Machine-learning estimates, not calculations

film of monoclinic CuAl (101̄) on rhombohedral KLaTe₂ (0001) | surrogate r²SCAN+rVV10 (remark: this method failed a lab check: work of separation) | work of separation: 0.4 J/m²
film of bcc Ta (100) on tetragonal FeNi (101) | surrogate r²SCAN+rVV10 | work of separation: 4.1 J/m²
film of cubic ScPd₃ (110) on cubic FeNi₃ (110) | surrogate r²SCAN+rVV10 | work of separation: 3.4 J/m²
film of hexagonal HfB₂ (101̄1) on α-SrTa₂O₆ (100) | surrogate r²SCAN+rVV10 (remark: this method failed a lab check: work of separation) | work of separation: 1.2 J/m²
Fd-3m LiZn(111) on P-3m1 TiTe2(0001) | surrogate r²SCAN+rVV10 | work of separation: 0.9 J/m²
film of hexagonal Tb (101̄0) on cubic SrMg (100) | surrogate r²SCAN+rVV10 | work of separation: 1.8 J/m²
R-3m GeSb2Te4(0001) on Fm-3m SrF2(111) | surrogate r²SCAN+rVV10 | work of separation: 0.3 J/m²
film of CsCl-type TmTl (110) on α-Li₃N (101̄0) | surrogate r²SCAN+rVV10 (remark: this method failed a lab check: work of separation) | work of separation: 1.4 J/m²
film of tetragonal Mo₅Si₃ (101) on rhombohedral NaBiO₃ (0001) | surrogate r²SCAN+rVV10 (remark: this method failed a lab check: work of separation) | work of separation: 4.9 J/m²
film of tetragonal BaS₃ (101) on cubic GaAs (111)B | surrogate r²SCAN+rVV10 | work of separation: 0.9 J/m²
P-3m1 ZrTe2(0001) on Pnnm OsSb2(101) | surrogate r²SCAN+rVV10 (remark: this method failed a lab check: work of separation) | work of separation: 0.8 J/m²
P63/mmc Co(10-10) on Fd-3m MgIn2S4(100) | surrogate r²SCAN+rVV10 (remark: this method failed a lab check: work of separation) | work of separation: 1.7 J/m²
film of α-Pt₂Si (100) on tetragonal CuAu (001) | surrogate r²SCAN+rVV10 | work of separation: 3.4 J/m²
film of C15 YRh₂ (111) on rhombohedral NaScO₂ (0001) | surrogate r²SCAN+rVV10 (remark: this method failed a lab check: work of separation) | work of separation: 2.1 J/m²
film of hexagonal Re (101̄0) on tetragonal CoPt (100) | surrogate r²SCAN+rVV10 | work of separation: 4.8 J/m²
film of B2 PrMg (111) on cubic Cu₃Au (111) | surrogate r²SCAN+rVV10 | work of separation: 2.5 J/m²
I4/mmm MoSi2(001) on Fm-3m Al(110) | surrogate r²SCAN+rVV10 | work of separation: 2.4 J/m²
film of TiO₂ (100) (P4₂/mnm) on cubic SrS (100) | surrogate r²SCAN+rVV10 | work of separation: 0.4 J/m²
film of CsCl-type TmTl (110) on orthorhombic Ir₂Si (010) | surrogate r²SCAN+rVV10 | work of separation: 3.5 J/m²
film of hexagonal ZnO (101̄0) on cubic Li₂Te (111) | surrogate r²SCAN+rVV10 | work of separation: 1 J/m²
film of tetragonal Zr₂Ni (101) on B2 ErMg (100) | surrogate r²SCAN+rVV10 | work of separation: 2.7 J/m²
P4/mmm K2PtCl4(100) on R-3m RbHoS2(0001) | surrogate r²SCAN+rVV10 | work of separation: 0.8 J/m²
Tl (0001)/diamond-structured C (111) interface | surrogate r²SCAN+rVV10 (remark: this method failed its lab check) | work of separation: 0.7 J/m²
Os(0001) on SiC(11−20) (4H structure) | surrogate r²SCAN+rVV10 (remark: this method failed its lab check) | work of separation: 4.2 J/m²